formula & symmetry & system & method & remark & result \\
\hline
a-Si0.38Ca0.35B0.27O0.252N0.842 & - & - & ML-r2SCAN+rVV10 & a learned potential made the glass & Young's modulus of elasticity 115 GPa \\
film of tantalum nitride (10-11) [P-62m] on silver tetrafluoroaurate (100) & - & - & ML-r2SCAN+rVV10 & this method failed a lab check & work per unit area to separate the interface into two free surfaces 4.01 J/m² \\
antimony (Sb) & R-3m, rhombohedral & aluminum dissolved at low concentration & ML-r2SCAN+rVV10 & - & solution energy relative to the elemental solute 0.34 eV \\
Al0.625Ga0.375As/In0.125Ga0.875As0.75P0.25 on GaAs(001) & - & - & ML-HSE06 + spin-orbit coupling & this method failed a lab check & conduction band discontinuity ΔEc (positive if higher in In0.125Ga0.875As0.75P0.25) -0.30 eV \\
a-As23Si16Ge11Se50 & - & - & an ML model of a learned potential & - & mass per unit volume 3.79 g/cm^3 \\
Ag2CdGeS4 & I-4, tetragonal & - & ML-r2SCAN meta-GGA & - & estimated VBM–CBM gap 1.17 eV \\
bilayer TaFe2S3 & - & - & ML-r2SCAN+rVV10 & this method failed a lab check & energy per unit area required to separate the layers 0.332 J/m² \\
octalithium plumbate (Li8PbO6) & R-3, rhombohedral & Pb-on-Li antisite, in the growth environment that most promotes this defect & ML-r2SCAN with HSE06 band edges & further charges may be stable & formation energy with the Fermi level at midgap 2.06 eV \\
a-Zr0.87Al0.1Sc0.03O0.774N0.774 & - & - & ML-r2SCAN+rVV10 & a learned potential made the glass & Young's modulus of elasticity 152 GPa \\
Ca2CuO2I2 in bilayer form & - & - & ML-r2SCAN+rVV10 & this method failed a lab check & energy per unit area required to separate the layers 0.254 J/m² \\
BiNbO4 & Pnna & - & ML-HSE06 hybrid DFT & - & high-frequency dielectric constant ε∞ 5.15 \\
a-Si0.71Zr0.29O1.172N0.552 & - & - & ML-r2SCAN+rVV10 & a learned potential made the glass & density (d) 3.44 g/cm^3 \\
barium pyrosulfate (BaS2O7) & P-1, triclinic & - & ML-r2SCAN meta-GGA & - & high-frequency dielectric constant ε∞ (r2SCAN) 2.29 \\
Y7Sb4 & C2/m, monoclinic & - & ML-r2SCAN, quasi-harmonic to first order & - & direction-averaged linear expansion coefficient αL(300 K) computed with the r2SCAN functional 11.0 ppm/K \\
BaLa2S4 & I-42d, tetragonal & temperature: 300 & ML-r2SCAN+rVV10 & - & κL (avg., isotopically pure, 300 K, r2SCAN-BTE) 2.02 W/m·K \\
ZnGa2GeO6 & C2/c & at 300 K & ML-r2SCAN+U & - & lattice thermal conductivity κl in the absence of isotopic disorder 5.6 W/m·K \\